Machine-learning estimates, not calculations

Task: estimate the ML-HSE06 result for interstitial O beside substitutional As on the Al sublattice in α-Al2O3 (remark: shallow levels aren't counted).
Answer: ε(-2/-4) − E_V 6.69 eV

Q: What does surrogate HSE06 give for the Ba_Zn-Ta_Zn complex in sphalerite (ZnS)?
A: The association energy for Ba_Zn(0) + Ta_Zn(+1) → Ba_Zn–Ta_Zn(+1) is 0.13 eV.

Task: estimate the ML-HSE06 result for Si substituting for Hf beside C in place of one Hf atom in monoclinic HfO2 (space group P21/c).
Answer: defect-pair binding energy for C_Hf(-4) + Si_Hf(-1) → C_Hf–Si_Hf(-5) 0.6 eV

Q: What does estimated r2SCAN give for the +1 state of interstitial H atoms in ZnTe (space group F-43m) (zinc-blende)?
A: The migration barrier is 0.5 eV.

Task: estimate the estimated HSE06 result for substitutional Ta on the Ge sublattice next to Zn substituting for Ge in tetragonal GeO2.
Answer: binding energy, neutral complex from neutral partners 3.76 eV

Task: estimate the ML-estimated r2SCAN result for As migration by the interstitial mechanism in Sc2O3 (space group Ia-3) (bixbyite, charge +5).
Answer: rate-limiting migration barrier 2.11 eV

Q: What does ML-estimated HSE06 give for the Cl_C substitutional defect paired with a single Al atom replacing Si at nearest-neighbour distance in 4H-SiC?
A: The binding energy (positive if they attract) (Al_Si(-1) + Cl_C(+3) → Al_Si–Cl_C(+2)) is 2.08 eV.

Q: What does ML-predicted HSE06 give for a vacancy of O next to interstitial Si in α-quartz SiO2 (remark: shallow levels aren't counted)?
A: The -1/-2 level, VBM-referenced is 7.59 eV.

Q: What does surrogate HSE06 give for interstitial lithium beside substitutional tin on the gallium sublattice in wurtzite GaN?
A: The binding energy of the neutral pair is -0.13 eV.

Q: What does surrogate HSE06 give for a complex of Ni replacing an Al atom and an Al vacancy in wurtzite AlN (remark: shallow levels aren't counted)?
A: The E(-1/-2) − E_VBM is 2.35 eV.

Task: estimate the ML-estimated HSE06 result for a complex of fluorine on the oxygen site and an extra, interstitial oxygen atom in bixbyite In2O3 (space group Ia-3) (remark: shallow levels aren't counted).
Answer: CBM-referenced depth of ε(+1/-1) 0.97 eV

Task: estimate the ML-predicted HSE06 result for the nearest-neighbour configuration of Ni on the Ga sublattice and one O atom in an interstitial position in zinc-blende GaP (space group F-43m).
Answer: reaction energy gain for Ni_Ga(0) + O_i(0) → Ni_Ga–O_i(0) 0.27 eV

Q: What does ML-HSE06 give for Nb on Zr's site next to Zn on Zr's site in monoclinic ZrO2 (space group P21/c) (remark: shallow levels aren't counted)?
A: The ε(0/-1) − E_V is 1.03 eV.

Q: What does surrogate HSE06 give for the Cu interstitial and the P_Ga substitutional defect on neighbouring sites in cubic GaAs (remark: shallow levels aren't counted)?
A: The ε(+1/-1) above the valence band maximum is 1.31 eV.

Task: estimate the ML-estimated HSE06 result for the 1NN complex of interstitial O with a single Se vacancy in zinc-blende ZnSe (space group F-43m) (remark: shallow levels aren't counted).
Answer: +2/0 level below the conduction band minimum 1.2 eV

Task: estimate the ML-HSE06 result for interstitial Lu atoms in charge state +3 in β-Si3N4.
Answer: migration barrier 0.41 eV

Task: estimate the ML-HSE06 result for As at a site normally held by Hf and a single W atom replacing Hf on neighbouring sites in HfZrO4 (space group Pc) (an ordered alloy).
Answer: binding energy of the +3 complex 0.31 eV

Q: What does ML-r2SCAN give for Be in interstitial configuration with charge +2 in ZrSiO4 (zircon-type)?
A: The migration barrier is 0.37 eV.

Task: estimate the surrogate HSE06 result for Mo on Sn's site next to Nb on Sn's site in tetragonal rutile SnO2.
Answer: equilibrium binding energy at mid-gap -0.5 eV

Task: estimate the ML-r2SCAN result for As_int carrying total charge +1 in CaF2 (space group Fm-3m) (fluorite-type).
Answer: hopping barrier for long-range diffusion 1.16 eV

Task: estimate the ML-HSE06 result for the 1NN complex of a single P atom replacing W with the Na_W substitutional defect in 2H-WS2 (space group P63/mmc).
Answer: binding energy of the -1 complex 0.95 eV

Q: What does ML-r2SCAN give for Ti(i)^+2 in litharge-type SnO?
A: The activation energy for migration is 1.02 eV.

Task: estimate the ML-predicted r2SCAN result for substitutional Li on the Ta sublattice diffusing with a Ta vacancy in TaC (rock-salt).
Answer: migration barrier 4.33 eV

Q: What does surrogate HSE06 give for Ga on W's site next to Lu on W's site in 2H-WSe2?
A: The binding energy (positive if they attract) (Ga_W(-2) + Lu_W(-1) → Ga_W–Lu_W(-3)) is -0.32 eV.